Surrogate-model predictions

corundum (alumina), Zr-on-Al substitution adjacent to Cr in an interstitial position (Zr$_{Al}$–Cr$_{i}$)
functional: ML-estimated hybrid DFT (HSE06)
remark: shallow levels aren't counted
(+3/+4) level relative to the valence band maximum: 1.16 eV

α-beryllium oxide, Ca-on-Be substitution adjacent to an Y-on-Be substitution (Ca$_{Be}$–Y$_{Be}$)
functional: surrogate hybrid DFT (HSE06)
remark: shallow levels aren't counted
(-3/-1) level relative to the valence band maximum: 9.2 eV

β-silicon nitride, B-on-Si substitution adjacent to a Zr-on-Si substitution (B$_{Si}$–Zr$_{Si}$)
functional: estimated hybrid DFT (HSE06)
E$_{bind}$ for (B$_{Si}$–Zr$_{Si}$)$^{-1}$ formed from B$_{Si}^{-1}$ + Zr$_{Si}^{0}$ (energy released on pairing): 0.35 eV

hexagonal lanthanum oxide, Re-on-La substitution adjacent to a S-on-O substitution (Re$_{La}$–S$_{O}$)
functional: ML-hybrid DFT (HSE06)
E$_{bind}$ for neutral pair from neutral constituents (energy released on pairing): 1.2 eV

tetragonal tin monoxide (No. 129), I–vacancy pair moving on the O sublattice, singly positive
functional: ML-estimated DFT (r2SCAN)
migration barrier: 2.62 eV

diamond cubic silicon (No. 227), Mg on a lattice site adjacent to P on a lattice site (Mg$_{Si}$–P$_{Si}$)
functional: estimated hybrid DFT (HSE06)
E$_{bind}$ for neutral pair from neutral constituents (energy released on pairing): 1.97 eV

carbon (No. 227), Bi on a lattice site adjacent to Ti on a lattice site (Bi$_{C}$–Ti$_{C}$)
functional: ML-estimated hybrid DFT (HSE06)
E$_{bind}$ for neutral pair from neutral constituents (energy released on pairing): 1.29 eV

IGZO (No. 10), Mn-on-Zn substitution adjacent to the O vacancy (Mn$_{Zn}$–V$_{O}$), ordered mixed crystal
functional: estimated hybrid DFT (HSE06)
remark: shallow levels aren't counted
(0/+2) level relative to the valence band maximum: 2.55 eV

HfSiO4 (I41/amd), Se migration by the vacancy mechanism, zircon-type, on O's site, paired with a vacancy of O, charge 0
functional: ML-estimated hybrid DFT (HSE06)
migration barrier: 4.4 eV

4H-SiC (P63mc), Sn on C's site next to interstitial N
functional: ML-hybrid DFT (HSE06)
E$_{bind}$ for (Sn$_{C}$–N$_{i}$)$^{-1}$ formed from Sn$_{C}^{0}$ + N$_{i}^{-1}$ (energy released on pairing): 0.06 eV

rutile SnO2 (P42/mnm), F on O's site next to Sr on Sn's site
functional: estimated hybrid DFT (HSE06)
E$_{bind}$ for (F$_{O}$–Sr$_{Sn}$)$^{+2}$ formed from F$_{O}^{+1}$ + Sr$_{Sn}^{+1}$ (energy released on pairing): 0.62 eV

anatase titanium dioxide, N in an interstitial position adjacent to vanadium in an interstitial position
functional: ML-predicted hybrid DFT (HSE06)
remark: shallow levels aren't counted
(+4/+5) level relative to the valence band maximum: 1.7 eV

diamond-cubic germanium (No. 227), diffusion of interstitial Ru, doubly positive
functional: ML-estimated DFT (r2SCAN)
migration barrier: 0.87 eV

Y2O3 (Ia-3), B migration by the interstitial mechanism, bixbyite, charge -1
functional: estimated DFT (r2SCAN)
migration barrier: 1.69 eV

zinc-blende CdTe (F-43m), Ga on Cd's site next to Si on Cd's site
functional: ML-predicted hybrid DFT (HSE06)
remark: shallow levels aren't counted
(+1/+3) level relative to the valence band maximum: 1.04 eV

rhombohedral yttrium oxyfluoride (No. 166), diffusion of interstitial Zr, doubly positive
functional: ML-hybrid DFT (HSE06)
migration barrier: 1.8 eV